A fitted model's guesses for known or invented materials (not simulated directly)

According to ML-DFT-r2SCAN, MgCd3In2S7 (P21) has a static dielectric constant κ of 8.5.
At the ML-DFT-r2SCAN level, ZnCO3 (Pca21) shows a static dielectric constant κ of 9.5.
At the ML-r2SCAN+U and HSE06 level, LiZnFeF6 (P321) shows a static dielectric constant κ of 8.3.
At the ML-DFT-r2SCAN level, Rb2Ti4O9 (C2/m) shows a static dielectric constant κ of 18.8.
At the ML-r2SCAN+U and HSE06 level, Ge2MnBr6 (R3) shows a static dielectric constant κ of 12.8.
At the ML-r2SCAN and r2SCAN+rVV10 level, Ba3PtZrSe3S3 (Cc) shows a static dielectric constant κ of 15.4.
According to ML-DFT-r2SCAN, Ca2Th3O8 (C2/m) has a static dielectric constant κ of 17.1.
At the ML-r2SCAN+U level, CaNb2O6 (P21/c) shows a static dielectric constant κ of 31.7.
According to ML-DFT-r2SCAN, YIr(CN)6 (P21) has a static dielectric constant κ of 4.77.
According to ML-r2SCAN+U, with HSE06's ε∞, ZnMoO4 (P-1) has a static dielectric constant κ of 8.1.
According to ML-r2SCAN and r2SCAN+rVV10, FeSi2P4 (Pnnm) has a static dielectric constant κ of 19.9.
At the ML-DFT-r2SCAN level, PdVO3 (R-3) shows a static dielectric constant κ of 31.1.
According to ML-r2SCAN+rVV10 and HSE06, Ag(O2)F (P21) has a static dielectric constant κ of 7.7.
According to ML-DFT-r2SCAN, Ba2Zn7H18 (P-1) has a static dielectric constant κ of 11.5.
According to ML-DFT-r2SCAN, Sr2VN3 (Cmc21) has a static dielectric constant κ of 14.5.
At the ML-r2SCAN+U+rVV10, with HSE06's ε∞ level, Mn3Fe2V(PO4)6 (P1) shows a static dielectric constant κ of 10.1.